Estimated by a model fitted to DFT

surrogate r2SCAN+rVV10 run on AlP (110) on a CuGaSe2 (110) substrate finished: work of separation = 1.71 J/m²
surrogate r2SCAN+rVV10 run on Er2O2Se (01-11) on a Ta3N5 (001) substrate finished: work of separation = 1.34 J/m²
surrogate r2SCAN+rVV10 run on Ag2O (100) on a cubic GeTe (100) substrate finished: work of separation = 1.58 J/m²
surrogate r2SCAN+rVV10 run on Ti3Ge (110) on a Ti5Si3 (10-10) substrate finished: work of separation = 3.8 J/m²
surrogate r2SCAN+rVV10 run on W5Si3 (100) on a NbAu2 (10-11) substrate finished: work of separation = 3.05 J/m²
surrogate r2SCAN+rVV10 run on CoSi2 (111) on a Ca2Pt3O8 (0001) substrate (remark: this method failed a lab check: work of separation) finished: work of separation = 0.86 J/m²
surrogate r2SCAN+rVV10 run on Sn (100)/MgWO4 (010) stack (remark: this method failed a lab check: a work of adhesion's change between two substrates) finished: work of separation = 0.37 J/m²
surrogate r2SCAN+rVV10 run on Pnma NdBO3(101) on Ia-3 In2O3(100) finished: work of separation = 1.57 J/m²
surrogate r2SCAN+rVV10 run on ZrW2 (110) on a BiAlO3 (11-20) substrate (remark: this method failed a lab check: work of separation) finished: work of separation = 4.41 J/m²
surrogate r2SCAN+rVV10 run on rock-salt NbN (100) on a TiW (110) [bcc (110)] substrate finished: work of separation = 3.32 J/m²
surrogate r2SCAN+rVV10 run on I4/mmm HfH2(112) on Pnma Co2Si(100) finished: work of separation = 4.28 J/m²
surrogate r2SCAN+rVV10 run on ScSb (100) on a Sr2In2O5 (100) substrate (remark: this method failed a lab check: work of separation) finished: work of separation = 1.76 J/m²
surrogate r2SCAN+rVV10 run on Nb3Si2 (100) on a NbAs2 (10-1) substrate finished: work of separation = 2.53 J/m²
surrogate r2SCAN+rVV10 run on Ti5Te4 (100) on a K2Te (111) substrate (remark: this method failed a lab check: work of separation) finished: work of separation = 0.18 J/m²
surrogate r2SCAN+rVV10 run on Cmcm Fe3Al2Si4(001) on Fm-3m Ni(100) finished: work of separation = 4.7 J/m²
surrogate r2SCAN+rVV10 run on LaCd (111) on a MgO2H2 (0001) substrate (remark: this method failed a lab check: work of separation) finished: work of separation = 0.98 J/m²
surrogate r2SCAN+rVV10 run on CuAl2 (110) on a BAs (110) substrate (remark: this method failed a lab check: work of separation) finished: work of separation = 1.53 J/m²
surrogate r2SCAN+rVV10 run on Li (111) on a Mo2N (001) substrate finished: work of separation = 2.14 J/m²
surrogate r2SCAN+rVV10 run on Sr2Nb2O7 (010) on a WSe2 (0001) substrate finished: work of separation = 0.31 J/m²
surrogate r2SCAN+rVV10 run on Hf5Si3 (10-10) on an Ir (110) substrate finished: work of separation = 6.16 J/m²
surrogate r2SCAN+rVV10 run on TmIn3 (111) on a BaS (100) substrate (remark: this method failed a lab check: work of separation) finished: work of separation = 0.64 J/m²
surrogate r2SCAN+rVV10 run on W2C (010) on a rhombohedral LaAlO3 (10-11) substrate (remark: this method failed a lab check: work of separation) finished: work of separation = 2.25 J/m²
surrogate r2SCAN+rVV10 run on Cmcm Pd3Te2(021) on P63/mmc CuS(0001) finished: work of separation = 1.29 J/m²
surrogate r2SCAN+rVV10 run on P63/mmc NiAs(10-10) on Pnma SrCaSn(100) (remark: this method failed a lab check: work of separation) finished: work of separation = 1.61 J/m²